Estimates for ideal, clean interfaces

Pa(110) (I4/mmm)/Au(111) (Fm-3m) interface | surrogate r2SCAN+rVV10 | interfacial work of separation: 3.43 J/m2